Machine-learning estimates for materials that may not exist (not simulated directly)

Calculations on MgTc/Al2O3 with ML-r²SCAN (remark: a learned potential made the glass) yield an unrelaxed interfacial separation energy per unit area of 1.69 J m-2.